Values estimated by a neural network for possibly hypothetical materials (not calculations).

[ML-DFT-r2SCAN] As2Cs2SiSr4 (P-3m1, #164): cohesive energy = 2.84 eV/atom
[ML-DFT-r2SCAN] NbNi2Pt6 (C2/m, #12): cohesive energy = 5.90 eV/atom
[ML-DFT-r2SCAN] Bi4CuPd3Y2 (P-4m2, #115): cohesive energy = 3.86 eV/atom
[ML-DFT-r2SCAN] NiO4P3 (R3m, #160): cohesive energy = 4.72 eV/atom
[ML-DFT-r2SCAN] EuGePd2 (Pnma, #62): cohesive energy = 4.35 eV/atom
[ML-DFT-r2SCAN] ordered Sn0.625Ge0.375 (Pm-3m, #221): cohesive energy = 3.35 eV/atom
[ML-DFT-r2SCAN] Au2Se2Y7 (Imm2, #44): cohesive energy = 4.79 eV/atom
[ML-DFT-r2SCAN] OScY (P1, #1): cohesive energy = 5.82 eV/atom
[ML-DFT-r2SCAN] Ba3MnO4 (Pmn21, #31): cohesive energy = 5.11 eV/atom
[ML-DFT-r2SCAN] Ga2SnZn7 (I4/mmm, #139): cohesive energy = 1.85 eV/atom
[ML-DFT-r2SCAN] Ge9MgPtSc2W12 (Fm-3m, #225): cohesive energy = 5.94 eV/atom
[ML-DFT-r2SCAN] Th2Fe9Y (P3m1): cohesive energy = 4.82 eV/atom
[ML-r2SCAN+rVV10] Ba4P2Se11Si (P21, #4): cohesive energy = 4.12 eV/atom
[ML-DFT-r2SCAN] AlGdO2 (P-1, #2): cohesive energy = 6.31 eV/atom
[ML-DFT-r2SCAN] ordered In0.2Al0.8P (P21, #4): cohesive energy = 4.03 eV/atom
[ML-DFT-r2SCAN] CuSr (Pnma, #62): cohesive energy = 2.87 eV/atom
[ML-DFT-r2SCAN] ordered Sn0.125Ge0.875P2 (P2/m, #10): cohesive energy = 3.50 eV/atom
[ML-r2SCAN+rVV10] BP3Te3Y8 (R-3m, #166): cohesive energy = 5.42 eV/atom
[ML-DFT-r2SCAN] Ba2SrBi2NiF14 (C2/c): cohesive energy = 4.68 eV/atom
[ML-DFT-r2SCAN] Nb6InGaN12 (Pna21): cohesive energy = 5.97 eV/atom
[ML-DFT-r2SCAN] In3Pt2Y4Zn2 (P-1, #2): cohesive energy = 4.25 eV/atom
[ML-r2SCAN+rVV10] Na4AgBr5 (I4): cohesive energy = 2.98 eV/atom
[ML-DFT-r2SCAN] ErHO5S (P21, #4): cohesive energy = 5.33 eV/atom
[ML-DFT-r2SCAN] Ag4Pd7 (R-3m, #166): cohesive energy = 3.70 eV/atom